Learned estimates of DFT results for real and hypothetical materials

Within ML-r2SCAN, LaIr2 on top of InAlAs2(001) is found to have an interfacial energy per unit area (γ_int) of 0.2 J/m2.

Within ML-r2SCAN, Co2 Ni1 Y3 in #166 is found to have an estimated bandgap energy of 0.0 eV.

Fm-3m CaS(100) on Pm-3m LaAlO3(100) was studied in ML-r2SCAN+rVV10 (remark: this method failed a lab check), where its ideal work of separation equals 1.4 J/m2.

Within ML-r2SCAN+rVV10 with HSE06 band edges, the HfS2(0001) (P-3m1)/Ca4As2O(001) (I4/mmm) interface is found to have a ΔEv (HfS2 relative to Ca4As2O) of -1.3 eV.